Bi_i migration in Bi2SSe2 in P4/nmm (ion charge: 3, path: the easiest) was studied in ML-r²SCAN+rVV10 on a learned potential's paths, where its diffusion energy barrier equals 0.8 eV.

AuZn3 in I4/mmm was studied in ML-r²SCAN, quasi-harmonic to first order, where its mean linear thermal expansion coefficient at 300 K from r2SCAN equals 22 10⁻⁶/K.